{"compound": "CaIn3Nb", "space_group": "Cmmm, orthorhombic", "method": "ML-r2SCAN", "predicted energy gap [eV]": 0.0}
{"compound": "MgHfZr4Sn6", "space_group": "Cmmm", "method": "ML-r2SCAN", "predicted energy gap [eV]": 0.0}
{"compound": "melt-quenched amorphous Si29.4Y4.8O65.9", "method": "ML-r2SCAN+rVV10", "remark": "a learned potential made the glass", "per-atom formation energy [eV/atom]": -3.1}
{"compound": "SnSe2", "space_group": "P-3m1, trigonal", "system": "(01-11)-oriented surface", "method": "ML-r2SCAN", "specific surface energy [J/m²]": 0.2}